Learned estimates of DFT results for materials that may not exist (not calculations).

Formula  Functional  E$_c$ − E$_F$ at the interface [eV]
CoAl (110)/zircon-type YVO$_4$ (110) stack  ML-r2SCAN+rVV10 with HSE06 band edges  0.38
Pb (001)/Sr-terminated orthorhombic perovskite-type SrZrO$_3$ (010) stack  ML-r2SCAN+rVV10 with HSE06 band edges  2.22
Cu$_3$Au (111)/ZrO$_2$ (001) (baddeleyite type) stack  ML-r2SCAN+rVV10 with HSE06 band edges  1.35
CuAu (101)/scheelite-type BaWO$_4$ (001) stack  ML-r2SCAN+rVV10 with HSE06 band edges  2.45
Tl(0001) on Sr-ended SrZrO3(101) (orthorhombic perovskite structure)  ML-r2SCAN+rVV10 with HSE06 band edges  2.11
V (110)/rhombohedral perovskite-type LaAlO$_3$ (10$\bar{1}$4) stack  ML-r2SCAN+rVV10 with HSE06 band edges  1.05
Cu(001) on Y2Si2O7(110) (thortveitite structure)  ML-r2SCAN+rVV10 with HSE06 band edges  2.38
Cd (0001)/rhombohedral trifluoride-type AlF$_3$ (11$\bar{2}$0) stack  ML-r2SCAN+rVV10 with HSE06 band edges  1.11